{"compound": "Pr4Co3F10", "space_group": "P21/c, #14", "method": "ML-r²SCAN+U", "remark": "4f moments left out", "largest atomic moment [μB]": 2.29}
{"compound": "Cs4ScSbCl12", "space_group": "I41/amd, #141", "method": "ML-r²SCAN+rVV10 shifted to the HSE06 gap", "onset of direct absorption at 10 per μm [eV]": 2.99}
{"compound": "Ni8FeGa2", "space_group": "P31, #144", "method": "ML-r²SCAN", "bulk over shear modulus": 2.51}
{"compound": "Sr7S3C2", "space_group": "I4/mmm", "method": "ML-r²SCAN", "cohesive energy [eV/atom]": 4.12}
{"compound": "Y5AcN6", "space_group": "C2/m, #12", "method": "ML-r²SCAN", "volume [Å³/atom]": 15.8}
{"compound": "Fe4Co3Si", "space_group": "R-3m, #166", "method": "ML-r²SCAN", "reflectance (650 nm) [%]": 55.6}
{"compound": "Rh(111) on ZrO2(110) (polar orthorhombic hafnia type)", "method": "ML-r²SCAN+rVV10", "spacing [Å]": 2.06}
{"compound": "Pd6IrLi", "space_group": "Fm-3m, #225", "method": "ML-r²SCAN", "largest atomic moment [μB]": 0.58}
{"compound": "Ga3F8", "space_group": "I4/mmm, #139", "method": "ML-r²SCAN", "elastic constant (C33) [GPa]": 162}
{"compound": "KMgZrF7", "space_group": "P21/c, #14", "method": "ML-r²SCAN shifted to the HSE06 gap + SOC", "estimated onset above band gap [eV]": 0.070}
{"compound": "NaTlBe2F6", "space_group": "C2/c, #15", "method": "ML-r²SCAN + SOC", "r2SCAN gap with the coupling [eV]": 5.47}
{"compound": "SbGaO3", "space_group": "I-43m", "method": "ML-r²SCAN", "reflectance below the gap": 0.105}
{"compound": "Cu2CdO4", "space_group": "Fd-3m", "method": "ML-r²SCAN shifted to the HSE06 gap", "direct absorption at 589 nm [per μm]": 0.1}
{"compound": "Sc2PtGe2", "space_group": "P4/mbm, #127", "method": "ML-r²SCAN", "universal anisotropy index": 0.279}
{"compound": "Zn24Sr7PtO32", "space_group": "C2/m, #12", "method": "ML-PBE0", "net moment [μB/atom]": 0.001}
{"compound": "C18H11ClAs2O", "space_group": "P-1", "method": "ML-r²SCAN+rVV10 shifted to the HSE06 gap", "onset of direct absorption at 1 per μm [eV]": 3.88}